Estimated by a model fitted to DFT

Crystal & Symmetry & System & Method & Remark & Result \\
\hline
c-indium(III) oxide & - & In-site vacancy complexed with a Cl-for-O substitution & ML-HSE & - & E$_{b}$ (positive means attraction) for (Cl$_{\mathrm{O}}$–V$_{\mathrm{In}}$)′′ formed from Cl$_{\mathrm{O}}^{•}$ + V$_{\mathrm{In}}$′′′ 2.31 eV \\
hexagonal gallium(III) nitride & - & Li in an interstitial position complexed with a Hf-for-Ga substitution & ML-HSE & - & E$_{b}$ (positive means attraction) for E$_{F}$ = E$_{v}$ + E$_{g}$/2 -0.39 eV \\
HfO2 & Pca21 & interstitial H next to interstitial Hf & ML-estimated HSE & - & E$_{b}$ (positive means attraction) for (H$_{\mathrm{i}}$–Hf$_{\mathrm{i}}$)$^{×}$ formed from H$_{\mathrm{i}}$′ + Hf$_{\mathrm{i}}^{•}$ 0.91 eV \\
alpha-quartz silicon dioxide & P3$_{2}$21, no. 154 & O interstitial complexed with a N-for-O substitution & ML-predicted HSE & - & E$_{b}$ (positive means attraction) for (N$_{\mathrm{O}}$–O$_{\mathrm{i}}$)$^{••}$ formed from N$_{\mathrm{O}}^{•}$ + O$_{\mathrm{i}}^{•}$ 1.85 eV \\
cubic yttria & Ia-3, no. 206 & Fe in an interstitial position complexed with Fe in an interstitial position & ML-predicted HSE & shallow levels aren't counted & (3+/2+) CTL below the CBM 3.88 eV \\
zincblende gallium(III) arsenide & - & Mg-for-Ga substitution complexed with a Ba-for-Ga substitution & ML-predicted HSE & shallow levels aren't counted & (+/0) CTL above the VBM 0.03 eV \\
wurtzite beryllia & - & Mg-for-Be substitution complexed with a Cu-for-Be substitution & ML-HSE & shallow levels aren't counted & acceptor ionization energy (0/-) 3.97 eV \\
cubic cerium dioxide & - & K-for-Ce substitution complexed with an As-for-Ce substitution & ML-estimated HSE & - & E$_{b}$ (positive means attraction) for (As$_{\mathrm{Ce}}$–K$_{\mathrm{Ce}}$)′′ formed from As$_{\mathrm{Ce}}^{•}$ + K$_{\mathrm{Ce}}$′′′ 1.07 eV \\
IGZO (InGaZnO$_{4}$) & P2/m, no. 10 & Si-for-In substitution complexed with a S-for-O substitution, long-range-ordered alloy & estimated HSE & - & E$_{b}$ (positive means attraction) for (S$_{\mathrm{O}}$–Si$_{\mathrm{In}}$)$^{•}$ formed from S$_{\mathrm{O}}^{×}$ + Si$_{\mathrm{In}}^{•}$ 0.22 eV \\
beta-silicon carbide & - & Fe in an interstitial position complexed with an O-for-C substitution & estimated HSE & shallow levels aren't counted & (3+/2+) CTL above the VBM 0.23 eV \\
2H-tungsten disulphide & - & Ga-for-S substitution complexed with a Cl-for-S substitution & surrogate HSE & - & E$_{b}$ (positive means attraction) for (Cl$_{\mathrm{S}}$–Ga$_{\mathrm{S}}$)′ formed from Cl$_{\mathrm{S}}^{×}$ + Ga$_{\mathrm{S}}$′ 0.98 eV \\
HZO (HfZrO$_{4}$) & Pc, no. 7 & Zr antisite on the O site complexed with a Sc-for-Hf substitution, long-range-ordered alloy & ML-estimated HSE & shallow levels aren't counted & (+/0) CTL above the VBM 3.88 eV \\
diamond cubic Si & Fd-3m & Ca on Si's site next to I on Si's site & ML-predicted HSE & shallow levels aren't counted & (+/0) CTL above the VBM 1.06 eV \\
2H-aluminum nitride & - & Y-for-Al substitution complexed with a Sc-for-Al substitution & ML-predicted HSE & shallow levels aren't counted & acceptor ionization energy (0/-) 5.48 eV \\
alpha-aluminum oxide & R-3c, no. 167 & N in an interstitial position complexed with a C-for-O substitution & surrogate HSE & - & E$_{b}$ (positive means attraction) for (C$_{\mathrm{O}}$–N$_{\mathrm{i}}$)$^{•}$ formed from C$_{\mathrm{O}}^{•}$ + N$_{\mathrm{i}}^{×}$ 3.84 eV \\
zincblende gallium antimonide & - & Zn-for-Ga substitution complexed with a Ca-for-Ga substitution & estimated HSE & - & E$_{b}$ (positive means attraction) for n-type limit, E$_{F}$ = E$_{c}$ -0.24 eV \\
h-BN & P63/mmc & B on N's site next to Ta on B's site & ML-estimated HSE & - & E$_{b}$ (positive means attraction) for p-type limit, E$_{F}$ = E$_{v}$ 1.05 eV \\
tetragonal stannous oxide & - & diffusion of interstitial N, -3 charge state & surrogate r²SCAN & - & migration barrier 1.25 eV \\
β-gallium(III) oxide & - & Re-for-Ga substitution complexed with a Be-for-Ga substitution & ML-predicted HSE & - & E$_{b}$ (positive means attraction) for (Be$_{\mathrm{Ga}}$–Re$_{\mathrm{Ga}}$)′ formed from Be$_{\mathrm{Ga}}$′ + Re$_{\mathrm{Ga}}^{×}$ 0.11 eV \\
rhombohedral perovskite LAO & - & Fe in an interstitial position complexed with an In-for-La substitution & ML-predicted HSE & - & E$_{b}$ (positive means attraction) for (In$_{\mathrm{La}}$–Fe$_{\mathrm{i}}$)$^{•}$ formed from In$_{\mathrm{La}}^{×}$ + Fe$_{\mathrm{i}}^{•}$ 0.46 eV \\
zinc-blende ZnS & F-43m & Ag on Zn's site next to Ge on Zn's site & ML-predicted HSE & - & E$_{b}$ (positive means attraction) for neutral defects 1.49 eV \\
zincblende indium(III) phosphide & F-43m, no. 216 & Si-for-P substitution complexed with an As-for-In substitution & ML-predicted HSE & - & E$_{b}$ (positive means attraction) for (As$_{\mathrm{In}}$–Si$_{\mathrm{P}}$)$^{×}$ formed from As$_{\mathrm{In}}^{•}$ + Si$_{\mathrm{P}}$′ 0.85 eV \\
disilicon dinitride oxide (Si$_{2}$N$_{2}$O) & Cmc2$_{1}$, no. 36 & Zn-for-Si substitution complexed with a Mg-for-Si substitution & ML-predicted HSE & shallow levels aren't counted & acceptor ionization energy (0/-) 1.41 eV \\
zincblende gallium(III) phosphide & - & O in an interstitial position complexed with a Si-for-Ga substitution & ML-HSE & - & E$_{b}$ (positive means attraction) for (Si$_{\mathrm{Ga}}$–O$_{\mathrm{i}}$)$^{•}$ formed from Si$_{\mathrm{Ga}}^{•}$ + O$_{\mathrm{i}}^{×}$ 0.32 eV \\
cubic cadmium telluride & - & Ga-for-Cd substitution complexed with a Br-for-Te substitution & ML-estimated HSE & - & E$_{b}$ (positive means attraction) for E$_{F}$ = E$_{v}$ + E$_{g}$/2 -0.32 eV \\
carbon (C) & Fd-3m, no. 227 & vanadium in an interstitial position complexed with Mg on a lattice site & ML-estimated HSE & - & E$_{b}$ (positive means attraction) for p-type limit, E$_{F}$ = E$_{v}$ 2.59 eV \\
hexagonal lanthana & - & Be in an interstitial position complexed with an Y-for-La substitution & estimated HSE & shallow levels aren't counted & (2+/0) CTL above the VBM 4.02 eV \\
fluorite calcium fluoride & - & Te-for-F substitution complexed with an O-for-F substitution & estimated HSE & shallow levels aren't counted & (5+/4+) CTL below the CBM 9.02 eV \\
zincblende boron arsenide & - & diffusion of interstitial Pd, +2 charge state & ML-predicted HSE & - & migration barrier 1.67 eV \\
baddeleyite (zirconium dioxide) & - & Zn-for-Zr substitution complexed with a N-for-O substitution & ML-estimated HSE & shallow levels aren't counted & (2+/+) CTL above the VBM 1.99 eV \\
quartz-type germania & - & N-for-O substitution complexed with a Mo-for-Ge substitution & ML-estimated HSE & shallow levels aren't counted & acceptor ionization energy (0/-) 4.45 eV \\
zincblende zinc telluride & - & diffusion of interstitial Y, +3 charge state & ML-estimated r²SCAN & - & migration barrier 1.41 eV \\